Throughout this document, values are a machine-learned model's estimates of what the named functional would produce, not calculations or measurements. Some random noise has been added.

As for In(101) on Al2O3(0001) (corundum structure) with 8.9 F atoms per square nanometre between them (remark: this method failed a lab check: a work of adhesion's change between two substrates), the interfacial work of separation (both surfaces relaxed, impurity retained by the one that binds it more strongly) with surrogate r2SCAN+rVV10 comes out at 1.6 J/m2.
Applied to an interstitial Cr atom trapped by a complex of one vacancy and one Zn on adjoining lattice sites in Si (Fd-3m), surrogate HSE06 gives the incremental binding energy (separate cluster and interstitial minus the combined complex, all neutral) as 2.5 eV.
The predicted interfacial segregation energy for one Al atom in place of a host Si atom at the interface of SiGe(110) with an overlayer of Zr5Ge3 (remark: an idealized interface), using surrogate r2SCAN, is about -1.0 eV.
Method: surrogate HSE06; property: capture energy (drop in energy on adding one neutral interstitial to the neutral cluster); structure: the Hf interstitial attached to a single C2V defect in Si; value: 5.57 eV.
The value we adopt for the surrogate r2SCAN minimum segregation energy (interface minus semiconductor interior, at the most favourable site) of the Hf5Si3/Si(111) heterointerface hosting Bi at a site normally held by Si (remark: an idealized interface) is -0.73 eV.
According to surrogate HSE06, the pair binding energy (neutral charge states, negative if unbound) for a complex of the P-on-O substitution and the Na_i defect at nearest-neighbour separation in HfO2 (P21/c) equals 3.21 eV.
Turning to interstitial Ta at the junction of amorphous Ga0.7La0.3O1.5 and Si(001) (remark: an idealized interface; a learned potential made the glass), the surrogate r2SCAN dopant segregation energy (positive if the dopant prefers the semiconductor interior to every interface site) amounts to 0.0 eV.
